Estimated by a model fitted to DFT

{"formula": "4H-SiC", "case": "interstitial Cr adjacent to one Ga atom in place of a host Si atom", "xc": "estimated HSE06", "remark": "shallow levels aren't counted", "transition level above valence band (+1/0) [eV]": 1.6}